According to ML-r2SCAN+U, TlCu<sub>7</sub>W<sub>8</sub>O<sub>32</sub> (space group C2) has a shear modulus of 57 GPa. At the ML-PBEsol level, HfMo<sub>2</sub>In<sub>2</sub>C<sub>2</sub> (space group P6<sub>3</sub>/mmc) shows a bulk modulus B of 160 GPa. According to ML-r2SCAN, Y<sub>2</sub>Ni<sub>7</sub>Sn<sub>4</sub>Pt (space group P3m1) has a bare plasma frequency ω<sub>pl</sub> of 3.87 eV. At the ML-HSE06 level, amorphous Si35Sb24Ga11S13Se17 (remark: a learned potential made the glass) shows a predicted E<sub>g</sub> excluding tail states of 1.74 eV. At the ML-r2SCAN on a learned potential's paths level, O migration by the vacancy mechanism in BaPbGeO4 (space group Ama2) (charge: -2, path: the easiest) shows an activation energy for migration of 0.49 eV. According to ML-r2SCAN+rVV10, the rhombohedral Ge<sub>4</sub>As<sub>2</sub>Te<sub>7</sub>(0001)/tetragonal Rb<sub>2</sub>CaH<sub>4</sub>(001) interface (remark: this method failed a lab check) has a work of separation (WoS) of 0.19 J m-2. At the ML-HSE06 level, a Ga<sub>7</sub>AlP<sub>8</sub>(101) slab (space group C2/m) (from the bulk band edges) shows an E<sub>vac</sub> − E<sub>VBM</sub> of 5.70 eV. According to ML-r2SCAN, a-Si:H (5 at.% H, mass density 2.226 g cm⁻³) (remark: a learned potential made the glass) has a zero-frequency dielectric constant of 15.6.